Machine-learning estimates for possibly hypothetical materials (not simulated directly).

With ML-r2SCAN with HSE06's shift, we obtain for non-crystalline Si$_{0.79}$Ca$_{0.21}$O$_{1.44}$N$_{0.23}$ (remark: a learned potential made the glass; this method failed a lab check) an estimated E$_{g}$ (Tauc) of 6.0 eV. Calculations on non-crystalline (La$_{2}$O$_{3}$)$_{0.639}$(SiO$_{2}$)$_{0.213}$(HfO$_{2}$)$_{0.148}$ with ML-r2SCAN with HSE06's shift (remark: a learned potential made the glass; this method failed a lab check) yield an estimated E$_{g}$ (Tauc) of 5.3 eV. With ML-r2SCAN with HSE06's shift, we obtain for non-crystalline W$_{0.89}$Bi$_{0.05}$Al$_{0.03}$B$_{0.03}$O$_{1.99}$N$_{0.56}$ (remark: a learned potential made the glass; this method failed a lab check) an estimated E$_{g}$ (Tauc) of 3.4 eV. With ML-r2SCAN with HSE06's shift, we obtain for amorphous Co55Ga45 oxide (remark: a learned potential made the glass; this method failed a lab check) an estimated E$_{g}$ (Tauc) of 3.8 eV. With ML-r2SCAN with HSE06's shift, we obtain for non-crystalline Sn$_{6}$Ge$_{5}$Te$_{89}$ (at.%) (remark: a learned potential made the glass; this method failed a lab check) an estimated E$_{g}$ (Tauc) of 0.4 eV. With ML-r2SCAN with HSE06's shift, we obtain for non-crystalline (SiO$_{2}$)$_{0.633}$(Al$_{2}$O$_{3}$)$_{0.266}$(TiO$_{2}$)$_{0.101}$ (remark: a learned potential made the glass; this method failed a lab check) an estimated E$_{g}$ (Tauc) of 4.5 eV. With ML-r2SCAN with HSE06's shift, we obtain for non-crystalline Ti$_{15}$As$_{19}$Se$_{66}$ (at.%) (remark: a learned potential made the glass; this method failed a lab check) an estimated E$_{g}$ (Tauc) of 1.5 eV. With ML-r2SCAN with HSE06's shift, we obtain for amorphous Si79Hf21 oxide (remark: a learned potential made the glass; this method failed a lab check) an estimated E$_{g}$ (Tauc) of 6.4 eV.